# Surrogate-model predictions for real and hypothetical materials (not first-principles results)

| formula | functional | remark | electron barrier from the first layer into the second [eV] |
|---|---|---|---|
| InAs/In0.9375Ga0.0625As0.6875P0.3125 on InAs0.6875P0.3125(001) | ML-HSE06 + spin-orbit coupling | this method failed a lab check | 0.14 |